According to an ML model of a learned potential, amorphous Si69Y31 oxynitride with 12% N has a density of 3.30 g/cm³.
At the ML model of a learned potential level, amorphous La0.67Si0.33O1.473N0.128 shows a density of 5.30 g/cm³.
According to an ML model of a learned potential, amorphous Ga48Sb11Se41 (at.%) has a density of 4.83 g/cm³.
According to an ML model of a learned potential, amorphous Si16As19Sb13Te38S14 has a density of 4.45 g/cm³.
According to an ML model of a learned potential, amorphous Ge44Se37Te19 has a density of 4.82 g/cm³.
According to an ML model of a learned potential, amorphous Ga10Ge33As26Se31 (at.%) has a density of 4.77 g/cm³.
According to an ML model of a learned potential, amorphous (SiO2)0.561(La2O3)0.223(Al2O3)0.216 has a density of 3.87 g/cm³.
According to an ML model of a learned potential, amorphous (SiO2)0.837(Al2O3)0.134(Sc2O3)0.029 has a density of 2.34 g/cm³.
At the ML model of a learned potential level, amorphous (GeO2)0.615(SrO)0.359(Al2O3)0.026 shows a density of 3.92 g/cm³.
At the ML model of a learned potential level, amorphous Ga8Si7Te40Se45 (at.%) shows a density of 4.74 g/cm³.
At the ML model of a learned potential level, amorphous Si57Ta37Ti6 oxynitride with 34% N shows a density of 4.68 g/cm³.
At the ML model of a learned potential level, amorphous (Ta2O5)0.38(SiO2)0.592(Sc2O3)0.028 shows a density of 4.80 g/cm³.
At the ML model of a learned potential level, amorphous Si7As16Sb10Te18Se49 (at.%) shows a density of 4.54 g/cm³.
At the ML model of a learned potential level, amorphous Ge40Sb9Te51 (at.%) shows a density of 5.59 g/cm³.
At the ML model of a learned potential level, amorphous Si19Sb22Se59 (at.%) shows a density of 4.08 g/cm³.
At the ML model of a learned potential level, amorphous (Al2O3)0.29(TiO2)0.361(MgO)0.348 shows a density of 3.38 g/cm³.
At the ML model of a learned potential level, amorphous Sr70Si30 oxynitride with 35% N shows a density of 4.08 g/cm³.
At the ML model of a learned potential level, amorphous (SiO2)0.733(MgO)0.22(Al2O3)0.047 shows a density of 2.36 g/cm³.
At the ML model of a learned potential level, amorphous Sr0.55Si0.31Ta0.14O1.202N0.212 shows a density of 4.55 g/cm³.
At the ML model of a learned potential level, amorphous Ge8Sb15Te60Se17 (at.%) shows a density of 5.53 g/cm³.
According to an ML model of a learned potential, amorphous (SiO2)0.649(Al2O3)0.243(Sc2O3)0.108 has a density of 2.62 g/cm³.
At the ML model of a learned potential level, amorphous Si0.6Ta0.21La0.19O1.538N0.315 shows a density of 4.46 g/cm³.
At the ML model of a learned potential level, amorphous Ga6Si8Te21S65 (at.%) shows a density of 3.12 g/cm³.
At the ML model of a learned potential level, amorphous Sn7As9S84 (at.%) shows a density of 2.47 g/cm³.